Surrogate-model predictions

Q: What does surrogate r²SCAN+rVV10 give for InNbO4(010) deposited on Sc2O3(100)?
A: The ideal work of separation is 1.4 J/m^2.

Q: What does surrogate r²SCAN+rVV10 give for CuAu(110) deposited on β-W(111)?
A: The ideal work of separation is 4.2 J/m^2.

Q: What does surrogate r²SCAN+rVV10 give for NiMnSb(110) deposited on Bi2O2Se(103) (remark: this method failed a lab check: work of separation)?
A: The ideal work of separation is 1.3 J/m^2.

Task: estimate the surrogate r²SCAN+rVV10 result for SnWO4(010) deposited on Ta3N5(001).
Answer: ideal work of separation 1.2 J/m^2